Predictions of a model fitted to DFT for materials that may not exist (not first-principles results)

Crystal & Functional & Remark & Young's modulus [GPa] \\
\hline
amorphous Hf92Fe8 oxide & ML-r²SCAN+rVV10 & a learned potential made the glass & 147 \\
a-W-Te-Ga (38 at.% Te and 20 at.% Ga, balance W) & ML-r²SCAN+rVV10 & a learned potential made the glass & 60 \\
a-SiC21.75N2.25 (ρ = 2.672 g/cm³) & ML-r²SCAN+rVV10 & a learned potential made the glass & 383 \\
a-Ag-S-Ge (26 at.% S and 21 at.% Ge, balance Ag) & ML-r²SCAN+rVV10 & a learned potential made the glass & 46.0 \\
amorphous Si76Sc24 oxide & ML-r²SCAN+rVV10 & a learned potential made the glass & 69 \\
amorphous Ga46Ge28Te26 & ML-r²SCAN+rVV10 & a learned potential made the glass & 61 \\
Al-La-Sb amorphous alloy (18 at.% La and 5 at.% Sb, balance Al) & ML-r²SCAN+rVV10 & a learned potential made the glass & 73 \\
amorphous zirconium titanium tantalum silicon oxide (Ti/(Zr+Ti+Ta+Si) = 0.27, Ta/(Zr+Ti+Ta+Si) = 0.14, Si/(Zr+Ti+Ta+Si) = 0.07) & ML-r²SCAN+rVV10 & a learned potential made the glass & 122 \\